Machine-learning estimates, not calculations

| formula | symmetry | case | functional | remark | result |
|---|---|---|---|---|---|
| polar orthorhombic HfO2 | Pca2_1, #29 | P_{O}-As_{Hf} pair | ML-estimated HSE06 | - | pair binding energy for E_F at midgap (energy cost of separating the pair) 2.06 eV |
| β-Ga2O3 | - | N_{O}-La_{Ga} pair | ML-predicted HSE06 | - | pair binding energy for La_{Ga}× + N_{O}••• -> (La_{Ga}–N_{O})••• (energy cost of separating the pair) -0.09 eV |
| bixbyite In2O3 | - | complex formed by the vanadium interstitial and an iodine-on-oxygen substitution | ML-HSE06 | shallow levels aren't counted | (2+/3+) thermodynamic transition level below the conduction band edge 0.71 eV |
| orthorhombic NiSi | Pnma, #62 | migration of the fluorine interstitial | estimated r2SCAN | - | migration barrier 0.55 eV |
| diamond-cubic Ge | - | complex formed by the vanadium interstitial and a substitutional tellurium dopant | surrogate HSE06 | - | pair binding energy for E_F at the CBM (energy cost of separating the pair) 0.64 eV |
| monoclinic ZrO2 | P2_1/c, #14 | W_{Zr}-Be_{Zr} pair | ML-HSE06 | shallow levels aren't counted | (0/2+) thermodynamic transition level above the valence band edge 1.03 eV |
| rutile SnO2 | P4_2/mnm, #136 | Te_{O}-C_{O} pair | ML-predicted HSE06 | - | pair binding energy for neutral defects (energy cost of separating the pair) 1.58 eV |
| diamond cubic Si | Fd-3m | Be on Si's site next to interstitial Si | ML-HSE06 | shallow levels aren't counted | (0/+) thermodynamic transition level above the valence band edge 0.35 eV |
| anatase TiO2 | - | V_{Ti}-B_{Ti} pair | ML-estimated HSE06 | - | pair binding energy for B_{Ti}• + V_{Ti}× -> (B_{Ti}–V_{Ti})• (energy cost of separating the pair) 1.16 eV |
| alpha-Al2O3 | R-3c | Cd on Al's site next to Ga on Al's site | surrogate HSE06 | - | pair binding energy for Cd_{Al}′ + Ga_{Al}′′ -> (Cd_{Al}–Ga_{Al})′′′ (energy cost of separating the pair) -0.61 eV |
| 4H-SiC | P63mc | Se on Si's site next to interstitial H | ML-HSE06 | shallow levels aren't counted | (-/0) thermodynamic transition level above the valence band edge 2.61 eV |
| hexagonal La2O3 | P-3m1, #164 | H_{i}-Nb_{La} pair | ML-predicted HSE06 | shallow levels aren't counted | (-/0) thermodynamic transition level above the valence band edge 4.23 eV |
| InGaZnO4 | P2/m | vanadium migration by the interstitial mechanism, ordered crystalline, charge +3 | ML-r2SCAN | - | migration barrier 1.1 eV |
| 2H-MoS2 | P6_3/mmc, #194 | Ti_{Mo}-Mg_{Mo} pair | surrogate HSE06 | - | pair binding energy for neutral defects (energy cost of separating the pair) 0.65 eV |
| wurtzite ZnO | P6_3mc, #186 | C_{i}-Ge_{Zn} pair | ML-estimated HSE06 | shallow levels aren't counted | (+/2+) thermodynamic transition level above the valence band edge 2.02 eV |
| zinc-blende GaAs | F-43m, #216 | vacancy-mediated tantalum diffusion on the gallium sublattice, -1 charge state | ML-HSE06 | - | migration barrier 2.07 eV |
| wurtzite AlN | - | Mn_{Al}-B_{Al} pair | estimated HSE06 | shallow levels aren't counted | (-/0) thermodynamic transition level above the valence band edge 2.35 eV |
| diamond (C) | - | Na_{i}-V_{C} pair | ML-HSE06 | - | pair binding energy for E_F at the CBM (energy cost of separating the pair) 6.68 eV |
| α-quartz SiO2 | - | Fe_{i}-C_{O} pair | ML-HSE06 | - | pair binding energy for C_{O}× + Fe_{i}× -> (C_{O}–Fe_{i})× (energy cost of separating the pair) 2.74 eV |
| sphalerite ZnTe | - | Zr_{Zn}-P_{Te} pair | ML-HSE06 | - | pair binding energy for P_{Te}′ + Zr_{Zn}× -> (P_{Te}–Zr_{Zn})′ (energy cost of separating the pair) 0.27 eV |
| tetragonal TiSrO3 | I4/mcm, #140 | complex formed by the vanadium interstitial and a zirconium-on-strontium substitution | estimated HSE06 | shallow levels aren't counted | (2+/3+) thermodynamic transition level above the valence band edge 2.95 eV |
| zinc-blende ZnSe | F-43m, #216 | migration of the palladium interstitial, +2 charge state | ML-estimated HSE06 | - | migration barrier 0.69 eV |
| zinc-blende InP | - | Ga_{P}-C_{P} pair | ML-estimated HSE06 | - | pair binding energy for C_{P}′ + Ga_{P}•••• -> (C_{P}–Ga_{P})••• (energy cost of separating the pair) 1.45 eV |
| BN | P63/mmc | Se migration by the vacancy mechanism, hexagonal, on N's site, paired with a vacancy of N, charge +2 | ML-estimated HSE06 | - | migration barrier 5.64 eV |
| C54 TiSi2 | Fddd, #70 | vacancy-mediated palladium diffusion on the silicon sublattice | ML-predicted r2SCAN | - | migration barrier 1.27 eV |
| bixbyite Y2O3 | - | Ca_{Y}-C_{O} pair | ML-predicted HSE06 | shallow levels aren't counted | (3-/2-) thermodynamic transition level above the valence band edge 4.36 eV |
| wurtzite GaN | - | O_{i}-N_{i} pair | ML-estimated HSE06 | - | pair binding energy for N_{i}× + O_{i}′′ -> (N_{i}–O_{i})′′ (energy cost of separating the pair) 0.89 eV |